Estimates, from a fitted model

Table. ML-estimated lattice contribution to the thermal conductivity [W/mK].
AsBiS3, 1.08
zirconium ruthenium antimonide ZrRuSb, 5.5
sodium tin antimonide Na$_{3}$SnSb$_{7}$ (space group P2$_{1}$/m), 0.67
Li4ZnAs2, 2.25
WAlTa2 (space group Fm-3m), 15.0
Li6GdFe3As5, 2.65
BeSnP2, 27.9
AlAs$_{0.5}$Sb$_{0.5}$, 27.2